{"formula": "P6₃/mcm Y₅Si₃(10-10)/I4₁/amd tantalum borate (110)", "xc": "ML-r2SCAN+rVV10 with HSE06 band edges", "remark": "this method failed a lab check", "Schottky barrier height for holes [eV]": 4.4}
{"formula": "orthorhombic BaMg₁₆Zn₁₅Se₃₂", "sg": "F222", "xc": "ML-HSEsol", "predicted minimum direct band gap [eV]": 2.8}